ML-r2SCAN meta-GGA predicts that the (111) surface of CsSm$_3$F$_{10}$ (Fm$\bar{3}$m) (from the bulk band edges) (remark: 4f levels left out) has an ionisation energy of 8.64 eV.
ML-r2SCAN+rVV10 gives the (100) surface of BaAg$_2$SnO$_2$S$_2$ (C2) (from the bulk band edges) an ionisation energy of 4.67 eV.
ML-r2SCAN+rVV10 predicts that the (0001) surface of BiGeTe$_3$ (P$\bar{3}$1m) (from the bulk band edges) has an ionisation energy of 5.02 eV.
ML-r2SCAN meta-GGA gives the (10$\bar{1}$0) surface of Sr$_2$MgH$_6$ (P$\bar{3}$m1) (from the bulk band edges) an ionisation energy of 3.15 eV.
ML-r2SCAN+rVV10 predicts that the (001) surface of Sn$_2$TeI$_2$ (P2$_1$/m) (from the bulk band edges) has an ionisation energy of 5.16 eV.
ML-HSE06 hybrid DFT predicts that the (110) surface of YAg$_3$Sb$_2$S$_8$ (C2/c) (from the bulk band edges) has an ionisation energy of 6.14 eV.
ML-HSE06 hybrid DFT gives the (001) surface of InSbS3 (Pnma) (from the bulk band edges) an ionisation energy of 6.48 eV.
ML-r2SCAN meta-GGA gives the (10$\bar{1}$0) surface of IrSi$_3$O$_8$ (P3$_2$21) (from the bulk band edges) an ionisation energy of 6.97 eV.
ML-HSE06 hybrid DFT gives the (143) surface of β-ammonium carbamate (NH$_4$CH$_2$O$_2$N) (from the bulk band edges) an ionisation energy of 7.01 eV.
ML-HSE06 hybrid DFT predicts that the (001) surface of Bi$_2$B$_7$O$_{11}$ (C2/m) (from the bulk band edges) has an ionisation energy of 4.83 eV.
ML-HSE06 hybrid DFT predicts that the (021) surface of Sb$_2$Zr(TeO$_3$)$_2$F$_2$ (Cmce) (from the bulk band edges) has an ionisation energy of 6.50 eV.
ML-r2SCAN+rVV10 predicts that the (10$\bar{1}$10) surface of ordered Ba$_{0.8}$Ca$_{0.2}$S (R$\bar{3}$m) (from the bulk band edges) has an ionisation energy of 4.63 eV.
ML-r2SCAN+U gives the (100) surface of Na6V2Se2F13 (Fddd) (from the bulk band edges) an ionisation energy of 5.41 eV.
ML-HSE06 hybrid DFT gives the (010) surface of ordered Mg$_{0.5}$Cd$_{0.5}$Se (Amm2) (from the bulk band edges) an ionisation energy of 6.51 eV.
ML-r2SCAN+rVV10 predicts that the (112) surface of LiAgAl$_2$S$_4$ (I$\bar{4}$) (from the bulk band edges) has an ionisation energy of 6.76 eV.
ML-r2SCAN+rVV10 predicts that the (0001) surface of CsDyO$_2$ (R$\bar{3}$m) (from the bulk band edges) (remark: 4f levels left out) has an ionisation energy of 1.90 eV.